ML-r²SCAN+rVV10 predicts that amorphous 78.8HfO₂-15.2La₂O₃-6.1Lu₂O₃ (mol%) (remark: a learned potential made the glass) has an E_form of -3.77 eV/atom. ML-r²SCAN+rVV10 predicts that amorphous 38.9Ta₂O₅-29.2MgO-20.8GeO₂-11.1SrO (mol%) (remark: a learned potential made the glass) has an E_form of -2.88 eV/atom. ML-r²SCAN gives Co₆₀B₂₉Ta₁₁ glass (remark: a learned potential made the glass) an E_form of -0.08 eV/atom. ML-r²SCAN+rVV10 gives amorphous Ge₄Se₈₅S₁₁ (remark: a learned potential made the glass) an E_form of 0.07 eV/atom. ML-r²SCAN+rVV10 predicts that amorphous Si61Ca31Al8 oxide (remark: a learned potential made the glass) has an E_form of -3.14 eV/atom. ML-r²SCAN predicts that Fe₈₃B₁₃Co₄ glass (remark: a learned potential made the glass) has an E_form of 0.06 eV/atom. ML-r²SCAN+rVV10 gives amorphous Ga85In8Pb4As3 oxide (remark: a learned potential made the glass) an E_form of -1.97 eV/atom. ML-r²SCAN+rVV10 predicts that amorphous Al86Ti11Ta3 oxide (remark: a learned potential made the glass) has an E_form of -3.23 eV/atom. ML-r²SCAN+rVV10 predicts that amorphous Hf39Fe30La31 oxide (remark: a learned potential made the glass) has an E_form of -3.36 eV/atom. ML-r²SCAN predicts that Ta₄₄Co₃₆B₁₃Ni₇ glass (remark: a learned potential made the glass) has an E_form of -0.08 eV/atom. ML-r²SCAN+rVV10 predicts that amorphous Si₁₃Mg₁₈Se₆₉ (remark: a learned potential made the glass) has an E_form of -0.56 eV/atom. ML-r²SCAN+rVV10 predicts that amorphous Si₅₀C₅₀ (3.189 g/cm3) (remark: a learned potential made the glass) has an E_form of 0.15 eV/atom. ML-r²SCAN+rVV10 predicts that amorphous Sn₇Te₈₅S₈ (remark: a learned potential made the glass) has an E_form of 0.07 eV/atom. ML-r²SCAN+rVV10 gives amorphous 85WO₃-15SiO₂ (mol%) (remark: a learned potential made the glass) an E_form of -2.30 eV/atom. ML-r²SCAN+rVV10 gives amorphous 36.1Al₂O₃-43.5HfO₂-20.4TeO₂ (mol%) (remark: a learned potential made the glass) an E_form of -3.06 eV/atom. ML-r²SCAN+rVV10 predicts that amorphous Ba86H14 at 2.187 g/cm³ (remark: a learned potential made the glass) has an E_form of -0.14 eV/atom. ML-r²SCAN+rVV10 predicts that amorphous Sb₂₇B₂₂Se₅₁ (remark: a learned potential made the glass) has an E_form of -0.21 eV/atom. ML-r²SCAN+rVV10 predicts that amorphous P₇₀Hf₃₀ (2.318 g/cm3) (remark: a learned potential made the glass) has an E_form of -0.77 eV/atom. ML-r²SCAN+rVV10 predicts that amorphous Si₀.₅₅Y₀.₃₄Li₀.₁₁O₁.₁₁N₀.₃₇ (remark: a learned potential made the glass) has an E_form of -2.77 eV/atom. ML-r²SCAN+rVV10 predicts that amorphous 58.7SiO₂-19.8Al₂O₃-21.6ZnO (mol%) (remark: a learned potential made the glass) has an E_form of -2.84 eV/atom. ML-r²SCAN+rVV10 predicts that amorphous 40.5In₂O₃-18.3La₂O₃-28.6SnO₂-12.7MgO (mol%) (remark: a learned potential made the glass) has an E_form of -2.29 eV/atom. ML-r²SCAN predicts that amorphous Fe₄₉B₁₃P₃₈ (remark: a learned potential made the glass) has an E_form of -0.08 eV/atom. ML-r²SCAN+rVV10 predicts that amorphous C₇₄B₂₆ (3.182 g/cm3) (remark: a learned potential made the glass) has an E_form of 0.56 eV/atom. ML-r²SCAN+rVV10 predicts that amorphous La86Ni14 oxide (remark: a learned potential made the glass) has an E_form of -3.45 eV/atom.